Machine-learning estimates, not calculations

ML-estimated r²SCAN+rVV10 run on rhombohedral sodium lutetium sulfide (0001) covered by hexagonal zinc(0001) (remark: this method failed a lab check: work of separation) finished: work of interfacial separation = 0.47 J/m²
ML-estimated r²SCAN+rVV10 run on MgB-ended aluminium diboride-structured magnesium diboride (10−14) covered by lithium(110) (remark: this method has passed no lab check, and failed one on pairs that react) finished: work of separation (WoS) = 2.02 J/m²
ML-estimated r²SCAN+rVV10 run on cubic silver(110) covered by tetragonal TaNi2(001) finished: work of interfacial separation = 2.86 J/m²
ML-estimated r²SCAN+rVV10 run on Cmcm TiSi2(001) on I4/mcm Mo2B(101) finished: work of interfacial separation = 3.95 J/m²
ML-estimated r²SCAN+rVV10 run on P6/mmm TiB2(0001) on Im-3m Fe(111) finished: work of interfacial separation = 4.9 J/m²
ML-estimated r²SCAN+rVV10 run on cubic rhodium silicide (110) covered by cubic PtAl(110) finished: work of interfacial separation = 3.83 J/m²
ML-estimated r²SCAN+rVV10 run on cubic calcium pyrotantalate (100) covered by cubic V3Ge(100) (remark: this method failed a lab check: work of separation) finished: work of interfacial separation = 1.37 J/m²
ML-estimated r²SCAN+rVV10 run on cubic TbMg(100) covered by orthorhombic zirconium pentatelluride (010) finished: work of interfacial separation = 2.35 J/m²
ML-estimated r²SCAN+rVV10 run on cubic cobalt disilicide (110) covered by tantalum nitride (10-10) (P-62m) finished: work of interfacial separation = 3.66 J/m²
ML-estimated r²SCAN+rVV10 run on monoclinic tin niobate (100) covered by tetragonal indium(101) (remark: this method failed a lab check: work of separation) finished: work of interfacial separation = 0.55 J/m²
ML-estimated r²SCAN+rVV10 run on cubic calcium selenide (100) covered by cubic Ir3Ge7(100) (remark: this method failed a lab check: work of separation) finished: work of interfacial separation = 0.99 J/m²
ML-estimated r²SCAN+rVV10 run on P63/mmc TaS2(0001) on Pm-3m NbO(100) finished: work of interfacial separation = 2.66 J/m²